Output of a DFT surrogate for possibly hypothetical materials:

Pd6Cd2H (Fm-3m, no. 225) by ML-r²SCAN => bulk modulus 154 GPa
Cu2BePbSe4 (I41md) by ML-r2SCAN+rVV10 => shear modulus 22.0 GPa